Estimates for ideal, clean interfaces

| Crystal | Method | Remark | Work of separation [J/m²] |
|---|---|---|---|
| hexagonal Pt2B(10-10)/fcc Pd(110) interface | surrogate r2SCAN+rVV10 | - | 3.58 |
| cubic PtAl(100)/CsCl-type SmRh(100) interface | surrogate r2SCAN+rVV10 | - | 3.76 |
| C2/m Pt3Si(10-1) on F-43m ScAuSn(110) | surrogate r2SCAN+rVV10 | this method failed a lab check: work of separation | 2.97 |
| P63/mmc Sr(10-11) on P-3m1 CaCd2As2(10-11) | surrogate r2SCAN+rVV10 | this method failed a lab check: work of separation | 1.44 |